| Compound | Symmetry | Method | Electron effective mass [m₀] |
|---|---|---|---|
| CsSmZnTe3 | Cmcm | ML-r2SCAN+rVV10 | 0.5 |
| AcBrO$_{8}$Re$_{2}$ | P-3m1, No. 164 | ML-r2SCAN meta-GGA | 2.4 |
| C$_{7}$H$_{15}$AsO$_{4}$ | P2$_{1}$, No. 4 | ML-r2SCAN+rVV10 | 4 |
| O$_{6}$Sr$_{2}$TeZn | C2/m, No. 12 | ML-r2SCAN, without spin-orbit coupling, over all directions | 0.4 |
| Al$_{3}$Ge$_{2}$KO$_{9}$ | P6$_{3}$/mmc, No. 194 | ML-r2SCAN meta-GGA | 0.4 |
| AlCsF$_{6}$Zn | Pnma, No. 62 | ML-r2SCAN meta-GGA | 0.5 |
| Fe$_{2}$K$_{3}$O$_{6}$Pa | C2/m, No. 12 | ML-r2SCAN+U | 6 |
| BaRaPb2F12 | P-4 | ML-r2SCAN meta-GGA | 0.9 |
| Fr2Cs2K2TlInCl12 | P-42m | ML-r2SCAN+rVV10 | 0.9 |
| CdZn2O3 | Imm2 | ML-r2SCAN meta-GGA | 0.14 |
| AlBaO$_{3}$ | P2$_{1}$/c, No. 14 | ML-r2SCAN meta-GGA | 2.2 |
| HgI$_{2}$O$_{2}$Sr$_{2}$ | R3m, No. 160 | ML-r2SCAN+rVV10 | 0.5 |
| AuCl$_{7}$Fr$_{2}$ | I4/mmm, No. 139 | ML-r2SCAN+rVV10 | 0.8 |
| Be$_{2}$F$_{8}$GaRb | R-3m, No. 166 | ML-r2SCAN meta-GGA | 0.7 |
| Br$_{6}$CeLa | P-6, No. 174 | ML-r2SCAN+U+rVV10 | 40 |
| BaF$_{5}$Sc | Cmc2$_{1}$, No. 36 | ML-r2SCAN meta-GGA | 12 |
| stannic sulfite | P2$_{1}$/c, No. 14 | ML-r2SCAN meta-GGA | 0.8 |
| Au$_{4}$Cs$_{4}$Mn$_{9}$Te$_{13}$ | Ima2, No. 46 | ML-r2SCAN+rVV10 | 3 |
| As$_{6}$Sr$_{3}$UY$_{2}$ | C2/m, No. 12 | ML-r2SCAN+rVV10 | 13 |
| CaK$_{2}$Mn$_{3}$Sc$_{2}$Te$_{8}$ | Imma, No. 74 | ML-r2SCAN+rVV10 | 1.0 |
| MnCuO3 | P21/m | ML-r2SCAN+U | 2.1 |
| K$_{2}$O$_{4}$Ti | C2/c, No. 15 | ML-r2SCAN meta-GGA | 5 |
| Mo$_{2}$O$_{13}$Sc$_{2}$Si$_{2}$ | Pna2$_{1}$, No. 33 | ML-r2SCAN meta-GGA | 7 |
| Bi$_{2}$Cl$_{7}$Li | P-1, No. 2 | ML-r2SCAN+rVV10 | 1.2 |